Learned estimates of DFT results for real and hypothetical materials:

## Pb2Hg7KF19 (P-1)
ML-r2SCAN + SOC results
valence spin splitting: 0.00 meV

## Cs2Li2Zn2GaAg2F13 (P-1)
ML-r2SCAN + SOC results
valence spin splitting: 0.00 meV

## HgSn2O2F2 (I4/mmm)
ML-r2SCAN + SOC results
valence spin splitting: 0.00 meV

## SnCs2Cl6 (Fm-3m)
ML-r2SCAN + SOC results
valence spin splitting: 0.00 meV

## CdSrAs4O12 (P2_1/c)
ML-r2SCAN + SOC results
valence spin splitting: 0.00 meV

## SrLaPTe (R3m)
ML-r2SCAN + SOC results
valence spin splitting: 0.00 meV

## C12H15NO4S (P-1)
ML-r2SCAN + SOC results
valence spin splitting: 0.00 meV

## C10H10Se4NiS4 (C2/c)
ML-r2SCAN + SOC results
valence spin splitting: 0.00 meV